* cubic AuSb [Fm-3m]: ML-r2SCAN meta-GGA rigidity modulus 22 GPa
* Y5Fe19P12 [P-62m]: ML-r2SCAN meta-GGA bulk elastic modulus 130 GPa
* monoclinic C10H13NO [P2_1]: ML-r²SCAN+rVV10 electron band mass 5 m_0
* amorphous In40Ag6Si4Se50: ML-r²SCAN+rVV10 (remark: a learned potential made the glass) ΔEf -0.5 eV per atom
* CoSn2 contact on ZnO(0001): ML-r2SCAN meta-GGA interface energy per unit area 0.8 J/m²
* junction between GaAsP (P fraction 0.0625) and InAlP (In fraction 0.875), strained to In0.0625Ga0.9375P (001): ML-HSE06 with spin–orbit coupling (remark: this method failed a lab check) valence band offset Ev(first layer) − Ev(second layer) 0.4 eV
* orthorhombic SiSe2(110) surface [Fdd2]: ML-r2SCAN meta-GGA specific surface energy 0.4 J/m²
* rhombohedral Ba2NAt [R-3m]: ML-r²SCAN+rVV10 E_form -1.2 eV per atom
* CuZn(110)–HfSiO4(101) (zircon structure) interface: ML-r²SCAN+rVV10 (remark: this method failed a lab check) interfacial cleavage energy 1.1 J/m²
* monoclinic La3Sb10Te18AuSe2 [C2/c]: ML-HSE06 hybrid DFT predicted band-gap energy 0.6 eV
* film of BaMg on a-HfO2, with 4.5 O/nm² at the interface: ML-r2SCAN meta-GGA (remark: a learned potential made the glass) unrelaxed work of separation 2.9 J/m²
* monoclinic PdZrO3(010) surface [Pm]: an ML model of the study of adsorption in HSE06+D4 (starting from r²SCAN's structures) E_ads of OH (HSE06+D4) 0.4 eV